Si15Te19TiTl in P-43m / ML-r2SCAN+rVV10 / energy of formation 0.02 eV per atom
(010) Co6Ga6Ge5Hf2Ni surface in Cm / ML-r2SCAN / work function 4.54 eV
Bi2O10SrTa2Zn in P-1 / ML-r2SCAN+U (remark: without LO-TO splitting) / top optical phonon 838 cm⁻¹
LiMgGaF6 in P-31c / ML-r2SCAN (remark: without LO-TO splitting) / top optical phonon 597 cm⁻¹
4H-SiC(000-1) covered by Lu / ML-r2SCAN / interface energy 0.56 J/m²
HfPdTi2 in P4mm / ML-r2SCAN / resistivity at 300 K 29.6 μΩ cm
(102) Au4CuMg2 surface in I4/mmm / ML-r2SCAN / work function 4.31 eV
O16Ti7Zr in Pmc21 / ML-HSE06 / estimated band gap 3.87 eV
Cu2CdSnSe2S2 in Fmm2, N on Se's site, in the growth that favours it most / ML-r2SCAN+rVV10 with HSE06 band edges (remark: further charges may be stable) / formation energy with Fermi level in mid gap 3.04 eV
AgS4ScTi in Imma / ML-r2SCAN+rVV10 / mean electron mass 0.47 electron masses
hexagonal MoSe2(0001) covered by orthorhombic BaPdS2(110) / ML-r2SCAN+rVV10 (remark: this method failed a lab check) / work of separation 0.36 J/m²
AlS6Y3 in Cmc21, S-site vacancy / ML-DD-RSH-CAM (remark: further charges may be stable) / transition level above valence band (+1/0) 3.27 eV
amorphous SiO2/HfO2 with a mixed-oxide dipole layer (50% Lu, 50% La) / ML-r2SCAN (remark: a learned potential made the glass; this method failed a lab check; the HfO2 is largely crystalline) / threshold shift -0.449 V
Ta2Se–1L-InSe interface / ML-r2SCAN+rVV10 with HSE06 band edges (remark: this method failed a lab check) / electron barrier 0.06 eV
AlAsO4Sn in Pbam, temperature: 300 / ML-r2SCAN / mean lattice thermal conductivity with one isotope of each element at 300 K by the Boltzmann equation in r2SCAN 5.1 W/(m K)
(13-2) Ni3Sc5 surface in C2/m / ML-r2SCAN / work function 3.39 eV